ML estimates.

ML-r2SCAN+rVV10 with HSE06 band edges run on CdInPS (R3m, #160), Fe dopant on an In site (remark: further charges may be stable) finished: (0/-) defect level above the top of the valence band = 1.20 eV